Surrogate-model predictions

{"formula": "Pnma Ni₂Si(001) covered by P4₁32 Nb₃Al₂C(110)", "xc": "ML-r2SCAN+rVV10", "ideal work of separation [J/m^2]": 4.16}
{"formula": "P-3m1 CaMg2As2(10-11) on Immm CsS(010)", "xc": "ML-r2SCAN+rVV10", "ideal work of separation [J/m^2]": 0.38}
{"formula": "Fm3̄m Ag(111) covered by Pnma HfSi(001)", "xc": "ML-r2SCAN+rVV10", "ideal work of separation [J/m^2]": 2.28}
{"formula": "Pm3̄m TiRu(110) covered by Im3̄m Li(111)", "xc": "ML-r2SCAN+rVV10", "ideal work of separation [J/m^2]": 2.31}
{"formula": "R3̄m Sr₂NI(101̄1) covered by I4/m Ga₂Te₅(101)", "xc": "ML-r2SCAN+rVV10", "ideal work of separation [J/m^2]": 0.56}
{"formula": "P6₃/mmc Ru(101̄1) covered by Pm3̄m TbHg(110)", "xc": "ML-r2SCAN+rVV10", "ideal work of separation [J/m^2]": 3.68}
{"formula": "I4/mmm TaNi2(001) on P42/mnm ZnF2(100)", "xc": "ML-r2SCAN+rVV10", "remark": "this method failed a lab check: work of separation", "ideal work of separation [J/m^2]": 1.09}
{"formula": "F4̄3m HfPdSn(110) covered by P4₂/mnm RuO₂(110)", "xc": "ML-r2SCAN+rVV10", "remark": "this method failed a lab check: work of separation", "ideal work of separation [J/m^2]": 3.74}
{"formula": "Fm3̄m PbSe(100) covered by Fm3̄m Cu(111)", "xc": "ML-r2SCAN+rVV10", "remark": "this method failed a lab check: work of separation", "ideal work of separation [J/m^2]": 1.34}
{"formula": "Pnma GdScO₃(100) covered by F4̄3m GaN(110)", "xc": "ML-r2SCAN+rVV10", "ideal work of separation [J/m^2]": 2.01}
{"formula": "Al(001) on top of Ti-terminated Ti₂GaC(0001)", "xc": "ML-r2SCAN+rVV10", "remark": "this method has passed no lab check, and failed one on pairs that react", "ideal work of separation [J/m^2]": 4.07}
{"formula": "Fe(110) on top of MoB₂(011̄2)", "xc": "ML-r2SCAN+rVV10", "remark": "this method has passed no lab check, and failed one on pairs that react", "ideal work of separation [J/m^2]": 4.13}
{"formula": "P-3m1 SiTe2(01-11) on Pmmn TaNi3(010)", "xc": "ML-r2SCAN+rVV10", "ideal work of separation [J/m^2]": 3.5}
{"formula": "R3̄c InF₃(011̄2) covered by P2₁/c SrBiO₃(011)", "xc": "ML-r2SCAN+rVV10", "ideal work of separation [J/m^2]": 1.11}
{"formula": "P6₃/mmc Zn(0001) covered by P3̄m1 SiTe₂(0001)", "xc": "ML-r2SCAN+rVV10", "ideal work of separation [J/m^2]": 0.64}
{"formula": "P63/mmc Tc(10-11) on P63mc MoN(11-20)", "xc": "ML-r2SCAN+rVV10", "ideal work of separation [J/m^2]": 4.86}
{"formula": "P6̄m2 GaSe(0001) covered by I4/mmm ZrH₂(101)", "xc": "ML-r2SCAN+rVV10", "remark": "this method failed a lab check: work of separation", "ideal work of separation [J/m^2]": 0.38}
{"formula": "Pbcn Rh₂O₃(100) covered by P6̄2m TaN(101̄1)", "xc": "ML-r2SCAN+rVV10", "remark": "this method failed a lab check: work of separation", "ideal work of separation [J/m^2]": 3.73}
{"formula": "I4/mcm SrS₂(112) covered by I4̄2d AgInSe₂(110)", "xc": "ML-r2SCAN+rVV10", "ideal work of separation [J/m^2]": 0.85}
{"formula": "P6₃/mmc SrAgP(0001) covered by Pm3̄m ErMg(111)", "xc": "ML-r2SCAN+rVV10", "remark": "this method failed a lab check: work of separation", "ideal work of separation [J/m^2]": 2.19}
{"formula": "R3̄m Ba₃V₂O₈(0001) covered by Pm3̄m NdB₆(111)", "xc": "ML-r2SCAN+rVV10", "remark": "this method failed a lab check: work of separation", "ideal work of separation [J/m^2]": 0.73}
{"formula": "Ga(010) on top of V-terminated V₃Si(001)", "xc": "ML-r2SCAN+rVV10", "remark": "this method has passed no lab check, and failed one on pairs that react", "ideal work of separation [J/m^2]": 3.54}
{"formula": "P4₂/mnm IrO₂(110) covered by P6₃/mmc AuSn(101̄1)", "xc": "ML-r2SCAN+rVV10", "ideal work of separation [J/m^2]": 2.28}
{"formula": "P6₃/mmc PtSn(101̄0) covered by P6/mmm YSi₂(112̄0)", "xc": "ML-r2SCAN+rVV10", "ideal work of separation [J/m^2]": 1.2}